| Compound | Space group | Theory | Result |
|---|---|---|---|
| ordered Ge3As1.5P0.5 | P21/c, monoclinic | ML-r²SCAN with spin–orbit coupling | linear spin-splitting coefficient for holes 0.0000 eV Å |
| Ga2PtV3 | P4/mmm, tetragonal | ML-r2SCAN | D(EF) with spin-orbit interaction 0.538 per eV per atom |